Machine-learning estimates for materials that may not exist.

Ni and Cu on each other's sites in Cu2 La1 Ni1 (P$\bar{1}$) (charge: 0) was studied in ML-r²SCAN, where its formation energy of a pair of neighbouring anti-site defects equals 0.2 eV.
Within ML-r²SCAN, Li and Pd on each other's sites in Li2 O2 Pd1 (Immm) (charge: 0) is found to have a formation energy of a pair of neighbouring anti-site defects of 1.3 eV.
Cu and Ba on each other's sites in Au4 Ba18 C5 Cu6 Y12 (P$\bar{6}$m2) (charge: 0) was studied in ML-r²SCAN, where its formation energy of a pair of neighbouring anti-site defects equals 1.8 eV.
Mn and Th on each other's sites in C3 Mn2 Th2 (C2/m) (charge: 0) was studied in ML-r²SCAN, where its formation energy of a pair of neighbouring anti-site defects equals 3.5 eV.